Rough figures, taken from calculations and perturbed at random.

We consider Si on Al's site in wurtzite AlN (P63mc), for which the approximate DFT-HSE06 metastable acceptor ionization energy (-1/0) is 5.4 eV.
With approximate DFT-HSE06, the metastable double donor level (+1/+2) above Ev for the vacancy-W pair (V_{In}–W_{In}) in cubic diindium trioxide is 1.32 eV.
The approximate DFT-r2SCAN result for the metastable acceptor ionization energy (-1/0) of the H interstitial in rhombohedral perovskite lanthanum aluminium oxide is about 2.4 eV.
At the approximate DFT-r2SCAN level, the metastable donor level (0/+1) above Ev for Zn on Ga's site next to a vacancy of As in zinc-blende GaAs (F-43m) is about 0.05 eV.
Question: For the H-Si pair (H_{i}–Si_{Y}) in bixbyite yttrium sesquioxide (remark: Si_Y–H_i(-2) has rearranged away from the named sites), what is the metastable double acceptor level (-2/-1) above Ev in approximate DFT-HSE06? Answer: 5.1 eV.
Evaluating the metastable double donor level (+1/+2) above Ev for a substitutional S impurity at the O site in monoclinic hafnium(IV) oxide (P21/c) with approximate DFT-HSE06 gives about 2.7 eV.
The short answer is that the approximate DFT-HSE06 metastable triple donor level (+2/+3) above Ev for the P-Cd pair (P_{N}–Cd_{Ga}) in gallium mononitride (remark: Cd_Ga–P_N can rearrange into a lower defect) is about 0.7 eV.
For the vacancy-Sr pair (V_{Al}–Sr_{La}) in rhombohedral lanthanum aluminium oxide (R-3c) (remark: the host may rearrange around Sr_La–v_Al(0)), the approximate DFT-r2SCAN metastable acceptor ionization energy (-1/0) is 0.35 eV.
The approximate DFT-r2SCAN result for the metastable transition level (+4/+5) above Ev of the Sc-S pair (Sc_{Hf}–S_{O}) in monoclinic hafnium(IV) oxide (P21/c) (remark: S_O–Sc_Hf(+5) may not be converged; a level of S_O–Sc_Hf may be missing) is 0.7 eV.
